Formula  Symmetry  Case  Functional  Formation energy [eV]
cubic ordered Hf$_{0.5}$Zr$_{0.5}$Zn  Fm$\bar{3}$m  neutral vacant zinc site (VZn), Zn-rich conditions  ML-r²SCAN  1.66
monoclinic holmium(III) sulfide  P2$_1$/m  neutral vacant holmium site (VHo), Ho-rich conditions  ML-r²SCAN+rVV10  8.74
cubic Ga$_4$Co$_7$Cr$_5$  P$\bar{4}$3m  neutral vacant chromium site (VCr), Cr-rich conditions  ML-r²SCAN  0.90
monoclinic TaSc$_2$S$_5$  C2/m  neutral vacant sulfur site (VS), S-rich conditions  ML-r²SCAN  3.43
CuCo2Se3  Pnma  neutral Co vacancy, Co-rich  ML-r²SCAN+rVV10  0.91
orthorhombic Mo$_2$YO$_6$  Pnma  neutral vacant oxygen site (VO), O-rich conditions  ML-r²SCAN  4.75
tetragonal InCaPS  I$\bar{4}$m2  neutral vacant sulfur site (VS), S-rich conditions  ML-r²SCAN+rVV10  3.75
hexagonal Ti$_3$Si$_2$N$_2$  P6$_3$/mmc  neutral vacant silicon site (VSi), Si-rich conditions  ML-r²SCAN  0.36
Na2Ti2Ge2O  I4/mmm  neutral Ge vacancy, Ge-rich  ML-r²SCAN  2.09
tetragonal BiAg$_2$Th$_5$  I4/mcm  neutral vacant bismuth site (VBi), Bi-rich conditions  ML-r²SCAN  3.30
cubic manganese aluminate  Fd$\bar{3}$m  neutral vacant oxygen site (VO), O-rich conditions  ML-r²SCAN+U  6.73
trigonal RuGaFeO$_6$  P$\bar{3}$1c  neutral vacant oxygen site (VO), O-rich conditions  ML-r²SCAN  1.61
hexagonal Y$_7$Si$_3$  P6$_3$mc  neutral vacant silicon site (VSi), Si-rich conditions  ML-r²SCAN  3.07
FrZnCrF6  Imma  neutral Cr vacancy, Cr-rich  ML-r²SCAN+U  10.44
orthorhombic rubidium cadmium bromide  Pnma  neutral vacant bromine site (VBr), Br-rich conditions  ML-r²SCAN  3.17
orthorhombic MnTi$_3$C  Cmcm  neutral vacant carbon site (VC), C-rich conditions  ML-r²SCAN  2.40